Rough figures, taken from calculations and perturbed at random.

Applied to vacancy-mediated silver diffusion on the gold sublattice in gold (#225, fcc), approximate r²SCAN gives the vacancy formation energy as about 0.43 eV.
Approximate r²SCAN | the Be_Ga–Be_Ga pair in beta-gallium oxide | transition level above valence band (-1/-2) | 0.80 eV
According to approximate HSE06 (VASP, unrelaxed), the segregation energy from the bulk for In for Si in plane 1 (site 2, with 3 Co and 4 Si as neighbours) at a contact of amorphous Co0.50Si0.50 on Si, sample 1 equals about -0.66 eV.
The predicted lowest energy found relative to the nearest pair (charge 0, 4.71 Å apart) for the Va_Ge–Va_Ge pair in diamond-cubic germanium (#227) (remark: v_Ge–v_Ge(0) may not be converged), using approximate r²SCAN, is 1.57 eV.
The approximate HSE functional places the binding energy (positive if they attract) (between neutral defects) for the As_Te–As_Te pair in zinc-blende cadmium telluride (remark: the host may rearrange around As_Te–As_Te(0)) at -0.34 eV.
For the P_C–Al_Si pair in 4H-silicon carbide, we find the approximate HSE binding energy (positive if they attract) (Fermi level at the conduction band's bottom) to be about 0.4 eV.
For the Ga_Mg–Ga_Mg pair in B1 magnesium oxide, the approximate HSE binding energy (positive if they attract) (Fermi level at the conduction band's bottom) is about -0.40 eV.
For InAs1−xSbx (x = 0.875)/InP1−xSbx (x = 0.8125) grown on InSb(001) (remark: a layer has next to no gap), the electron barrier from the first layer into the second at the approximate HSE06 + SOC level of theory is about -0.02 eV.
The value we adopt for the approximate r²SCAN top of the highest hop in which the guest moves of F migration by the vacancy mechanism in Sc2O3 (Ia-3, bixbyite, on O's site, paired with a vacancy of O, charge +3) (remark: The guest and the vacancy have formal charges of one sign, so they may repel, and be kept together only by the definition) is 0.77 eV.
The approximate r2SCAN+rVV10 data give the work of separation for P4/nmm ZrSiS(001) on P6/mmm TaB2(10-12) as 1.42 J/m².
Density functional theory with approximate r2SCAN+rVV10 puts the work of separation for HoMg(100) [Pm-3m] grown on Ca(100) [Fm-3m] at 1.56 J/m².
In approximate HSE, the shift of the band offsets (Ge less Si) associated with Pb_Ge or Pb_Si at the Ge/Si(001) interface (1.69×10¹⁴ cm⁻²) is about 0.0 eV.
Note that the approximate r²SCAN partition energy (inside In0.5Al0.5As less inside In0.5Ga0.5As) for S in place of As at the interface of In0.5Al0.5As on In0.5Ga0.5As(001) (1.44×10¹⁴ per cm²) is about 0.2 eV.
We consider the YN(100) [Fm-3m]/Ba2HfS4(001) [I4/mmm] interface, for which the approximate r2SCAN+rVV10 with HSE06 band edges valence offset (film less substrate) is about 0.9 eV.
